| Crystal | Symmetry | Functional | Cohesive energy with SOC [eV per atom] |
|---|---|---|---|
| CaPd6Ge | R-3m | ML-r2SCAN | 4.25 |
| Ga8Ni2Ge | P-421m | ML-r2SCAN | 3.24 |
| C16H14BSe6Tl | No. 4 | ML-r2SCAN+rVV10 | 4.75 |
| Na6Al4Cu3Sn2 | No. 160 | ML-r2SCAN | 2.68 |